Surrogate-model predictions

According to ML-HSE06, Li occupying one Al site immediately neighbouring the Cr interstitial in α-Al2O3 (space group R-3c) (remark: shallow levels aren't counted) has a thermodynamic charge transition level (+3/+2) from the valence band of 0.27 eV.
At the estimated r2SCAN level, Sn migration by the interstitial mechanism in GaSb (space group F-43m) (zinc-blende, charge -2) shows a migration barrier of 0.94 eV.
According to ML-predicted r2SCAN, Hf interstitial in the +2 charge state in WS2 (bulk 2H) has a migration enthalpy of 1.6 eV.
According to surrogate HSE06, the 1NN complex of a single C interstitial with one In atom in place of a host Hf atom in HfZrO4 (space group Pc) (an ordered alloy) (remark: shallow levels aren't counted) has a transition level below conduction band (0/-1) of 2.25 eV.
At the estimated r2SCAN level, vacancy-mediated P diffusion in TiO2 (space group P42/mnm) (rutile, on Ti's site, paired with a vacancy of Ti, charge -3) shows a hopping barrier for long-range diffusion of 1.95 eV.
According to surrogate HSE06, the Sr_Si-O_i complex in 4H-SiC (remark: shallow levels aren't counted) has a (+2/+1) level measured from the valence band maximum of 0.24 eV.
According to ML-HSE06, the C-on-In substitution paired with one Cl atom in an interstitial position at nearest-neighbour distance in In0.5Ga0.5As, with In and Ga in alternate (001) planes (the real alloy is mostly random) (remark: shallow levels aren't counted) has a +1/0 charge-state transition energy above the VBM of 0.22 eV.
At the estimated HSE06 level, the +3 state of vacancy-assisted N on O sites (with V_O) in BeO (space group P63mc) (wurtzite) shows a hopping barrier for long-range diffusion of 2.46 eV.
According to ML-HSE06, a complex of a boron atom occupying a zinc site and bromine substituting for selenium in zinc-blende ZnSe has an energy released by the reaction B_Zn(-1) + Br_Se(+1) → B_Zn–Br_Se(0) of 0.88 eV.
At the estimated HSE level, the complex formed by a Bi substitutional and a vanadium interstitial in c-silicon shows a binding energy (Bi_{Si}⁰ + vanadium_{i}⁰ -> (Bi_{Si}–vanadium_{i})⁰, energy cost of separating the pair) of 0.55 eV.
At the estimated r2SCAN level, La on the B site paired with a B vacancy in the -3 charge state in BAs (zinc-blende) shows a hopping barrier for long-range diffusion of 3.96 eV.
At the ML-estimated HSE06 level, a S atom occupying a N site beside a Mn_B substitution in bulk hexagonal BN shows an energy lowering upon pairing, Mn_B(-1) + S_N(+1) → Mn_B–S_N(0) of 2.09 eV.
According to ML-estimated HSE06, one K atom in an interstitial position next to the P_Si substitutional defect in zircon, ZrSiO4 has a complex binding energy, P_Si(-1) + K_i(+1) → P_Si–K_i(0) of 1.21 eV.
At the surrogate HSE06 level, As replacing a Ga atom paired with a Cl interstitial in zinc-blende GaAs (remark: shallow levels aren't counted) shows a depth of the 0/-1 level below the CBM of 0.41 eV.
At the estimated HSE06 level, Ba on the Si site paired with S substituting for O in alpha-quartz SiO2 (space group P3221) (remark: shallow levels aren't counted) shows a transition level above valence band (0/-1) of 3.67 eV.
At the ML-predicted HSE06 level, a single O atom replacing C as a nearest neighbour of one Pd atom in place of a host C atom in diamond (remark: shallow levels aren't counted) shows a +1/0 thermodynamic level (from VBM) of 1.41 eV.
According to ML-predicted HSE06, substitutional Ag on the Si sublattice paired with Sb substituting for Si in zinc-blende SiGe (an ordered alloy) has a fixed-charge binding energy for Ag_Si(0) + Sb_Si(+1) → Ag_Si–Sb_Si(+1) of 0.03 eV.
According to surrogate HSE06, the 1NN complex of La on the Hf sublattice with the Si vacancy in hafnon (HfSiO4) (remark: shallow levels aren't counted) has a ε(+1/0) referenced to the valence band edge of 0.71 eV.
According to estimated HSE06, the first-neighbour pair formed by the Mg-on-Sn substitution and K substituting for Sn in rutile SnO2 has a fixed-charge binding energy (q = -4) of -0.51 eV.
At the ML-estimated HSE06 level, Fe on interstitial sites in charge state +3 in GeO2 (rutile) shows a hopping barrier for long-range diffusion of 0.88 eV.
At the ML-HSE06 level, the Nb_Si-P_Si complex in β-Si3N4 (space group P63/m) (remark: shallow levels aren't counted) shows a +1/0 charge-state transition energy above the VBM of 3.28 eV.
According to ML-estimated HSE06, Cl on O's site next to interstitial Cu in β-Ga2O3 (remark: shallow levels aren't counted) has a +3/+2 level relative to the VBM of 1.49 eV.
According to ML-estimated HSE06, a complex of the Ga_i defect and W occupying one Ga site at nearest-neighbour separation in wurtzite GaN has a binding energy (positive if they attract) (between neutral defects) of 2.19 eV.
According to ML-estimated HSE06, Li at an Al site next to substitutional W on the Al sublattice in wurtzite AlN (space group P63mc) (remark: shallow levels aren't counted) has a -1/-2 charge-state transition energy above the VBM of 4.95 eV.
According to ML-estimated HSE06, As on O's site next to Be on In's site in bixbyite In2O3 has a binding energy of the complex formed via As_O(+5) + Be_In(-1) → As_O–Be_In(+4) of 3.93 eV.
According to ML-estimated HSE06, the Nb_Cu-Sr_Cu complex in cuprite Cu2O has a binding energy (positive if they attract) (Fermi level at the valence band's top) of -0.68 eV.
According to ML-predicted r2SCAN, mobile interstitial Ti carrying total charge 0 in Si2N2O (space group Cmc21) (orthorhombic) has a diffusion barrier of 0.84 eV.
At the estimated r2SCAN level, W_int(0) in tetragonal ZrO2 shows a diffusion barrier of 1.81 eV.
At the surrogate HSE06 level, a nearest-neighbor pair of Cd replacing a Ga atom and substitutional Ca on the Ga sublattice in InGaZnO4 (space group P2/m) (an ordered alloy) shows an energy gain upon Ca_Ga(-1) + Cd_Ga(0) → Ca_Ga–Cd_Ga(-1) of 0.16 eV.
According to estimated HSE06, a complex of substitutional Si on the Ge sublattice and a N_i interstitial in germanium (remark: shallow levels aren't counted) has a thermodynamic charge transition level (+1/0) from the valence band of 0.28 eV.
According to ML-estimated r2SCAN, As atom at an interstitial site in the +5 charge state in YF3 (space group Pnma) (orthorhombic) has an activation energy for migration of 2.37 eV.
At the estimated HSE06 level, the nearest-neighbour pair of the Hf_Sc substitutional defect and C on the O sublattice in cubic Sc2O3 shows a binding energy (attraction positive) for C_O(+1) + Hf_Sc(+1) → C_O–Hf_Sc(+2) of -0.01 eV.